cubic Mg8Se7S in F-43m, antisite sulfur on the magnesium sublattice (S_Mg) | ML-r2SCAN with HSE06 band edges (remark: further charges may be stable) | (0/-1) thermodynamic transition level above the valence band edge: 2.22 eV
monoclinic hafnium(IV) oxide (HfO2) in P2_1/c, substitutional tantalum impurity at the hafnium site (Ta_Hf) | ML-r2SCAN with HSE06 band edges (remark: further charges may be stable) | (0/-1) thermodynamic transition level above the valence band edge: 5.04 eV
tetragonal NSO3F in I4/mcm, antisite oxygen on the fluorine sublattice (O_F) | ML-DD-RSH-CAM (remark: further charges may be stable) | (0/-1) thermodynamic transition level above the valence band edge: 4.80 eV
Mg3WO6 in R-3, interstitial H | ML-HSE (remark: further charges may be stable) | (0/-1) thermodynamic transition level above the valence band edge: 4.47 eV
KAuSe in Cmcm, As on Se's site | ML-HSE (remark: further charges may be stable) | (0/-1) thermodynamic transition level above the valence band edge: 1.42 eV
cubic Ga4As3P in P-43m, substitutional tantalum impurity at the gallium site (Ta_Ga) | ML-HSE (remark: further charges may be stable) | (0/-1) thermodynamic transition level above the valence band edge: 1.61 eV
Mg2Si2As3P in C2, O on As's site | ML-r2SCAN with HSE06 band edges (remark: further charges may be stable) | (0/-1) thermodynamic transition level above the valence band edge: 1.11 eV
SrBa(CO3)2 in Pmc21, Cl on O's site | ML-r2SCAN with HSE06 band edges (remark: further charges may be stable) | (0/-1) thermodynamic transition level above the valence band edge: 3.59 eV
NaBe4SbTe3Se3 in P21/c, Te on Be's site | ML-DD-RSH-CAM (remark: further charges may be stable) | (0/-1) thermodynamic transition level above the valence band edge: 1.46 eV
rhombohedral Nb4SnBa6O18 in R-3m, antisite niobium on the tin sublattice (Nb_Sn) | ML-DD-RSH-CAM (remark: further charges may be stable) | (0/-1) thermodynamic transition level above the valence band edge: 4.74 eV
LaY2N3 in P61, interstitial La | ML-HSE (remark: further charges may be stable) | (0/-1) thermodynamic transition level above the valence band edge: 2.02 eV
tetragonal ZnSrF4 in I4_1/a, substitutional phosphorus impurity at the fluorine site (P_F) | ML-r2SCAN with HSE06 band edges (remark: further charges may be stable) | (0/-1) thermodynamic transition level above the valence band edge: 4.64 eV
trigonal palladium thiophosphate (Pd3P2S8) in P-3m1, sulfur self-interstitial (S_i) | ML-HSE (remark: further charges may be stable) | (0/-1) thermodynamic transition level above the valence band edge: 2.21 eV
SrGa2Sb2 in P2/m, interstitial Sb | ML-r2SCAN with HSE06 band edges (remark: further charges may be stable) | (0/-1) thermodynamic transition level above the valence band edge: 0.09 eV
monoclinic Bi3CuGd2S9 in C2/c, sulfur vacancy (V_S) | ML-HSE (remark: further charges may be stable) | (0/-1) thermodynamic transition level above the valence band edge: 1.04 eV
triclinic K2GeSe3 in P-1, substitutional gallium impurity at the germanium site (Ga_Ge) | ML-HSE (remark: further charges may be stable) | (0/-1) thermodynamic transition level above the valence band edge: 0.95 eV
trigonal gallium(III) arsenate (GaAsO4) in P3_121, substitutional carbon impurity at the arsenic site (C_As) | ML-HSE (remark: further charges may be stable) | (0/-1) thermodynamic transition level above the valence band edge: 2.12 eV
monoclinic BiY3O3 in C2/m, substitutional zirconium impurity at the yttrium site (Zr_Y) | ML-r2SCAN with HSE06 band edges (remark: further charges may be stable) | (0/-1) thermodynamic transition level above the valence band edge: 0.25 eV
Ag8GaRh7S16 in C2/m, Ga vacancy | ML-HSE (remark: further charges may be stable) | (0/-1) thermodynamic transition level above the valence band edge: 0.46 eV
cubic Al3InAs4 in P-43m, substitutional vanadium impurity at the indium site | ML-r2SCAN with HSE06 band edges (remark: further charges may be stable) | (0/-1) thermodynamic transition level above the valence band edge: 1.72 eV
tetragonal Hg2CdMgTe4 in I-42m, substitutional lithium impurity at the cadmium site (Li_Cd) | ML-HSE (remark: further charges may be stable) | (0/-1) thermodynamic transition level above the valence band edge: 0.02 eV
orthorhombic Y2Si2O5Se2 in Pmm2, substitutional zirconium impurity at the yttrium site (Zr_Y) | ML-r2SCAN with HSE06 band edges (remark: further charges may be stable) | (0/-1) thermodynamic transition level above the valence band edge: 3.21 eV
K3(CO3)F in R-3c, Nd on K's site | ML-DD-RSH-CAM (remark: further charges may be stable; 4f levels left out) | (0/-1) thermodynamic transition level above the valence band edge: 8.33 eV
orthorhombic CdCaTe2 in Pmn2_1, substitutional lithium impurity at the calcium site (Li_Ca) | ML-HSE (remark: further charges may be stable) | (0/-1) thermodynamic transition level above the valence band edge: 0.24 eV
trigonal Ga3Sr3SbSi2O14 in P321, substitutional indium impurity at the antimony site (In_Sb) | ML-HSE (remark: further charges may be stable) | (0/-1) thermodynamic transition level above the valence band edge: 1.15 eV
tetragonal CoInAg2Se4 in I-4, antisite selenium on the indium sublattice (Se_In) | ML-HSE (remark: further charges may be stable) | (0/-1) thermodynamic transition level above the valence band edge: 0.71 eV
Ba2SrO3 in Fddd, Sr vacancy | ML-HSE (remark: further charges may be stable) | (0/-1) thermodynamic transition level above the valence band edge: 0.43 eV
monoclinic Sr6SeS5 in C2/m, substitutional gold impurity at the strontium site (Au_Sr) | ML-r2SCAN+rVV10 with HSE06 band edges (remark: further charges may be stable) | (0/-1) thermodynamic transition level above the valence band edge: 1.24 eV
tetragonal MnZn3Se4 in I-42m, manganese vacancy (V_Mn) | ML-r2SCAN with HSE06 band edges (remark: further charges may be stable) | (0/-1) thermodynamic transition level above the valence band edge: 0.71 eV
rhombohedral Ba2CuB2O6 in R-3m, substitutional nickel impurity at the copper site (Ni_Cu) | ML-DD-RSH-CAM (remark: further charges may be stable) | (0/-1) thermodynamic transition level above the valence band edge: 4.37 eV
rhombohedral Ga4CdSb4Se in R3m, substitutional fluorine impurity at the selenium site (F_Se) | ML-r2SCAN+rVV10 with HSE06 band edges (remark: further charges may be stable) | (0/-1) thermodynamic transition level above the valence band edge: 0.46 eV
Ca3BN3 in P4/mmm, C on B's site | ML-r2SCAN with HSE06 band edges (remark: further charges may be stable) | (0/-1) thermodynamic transition level above the valence band edge: 0.90 eV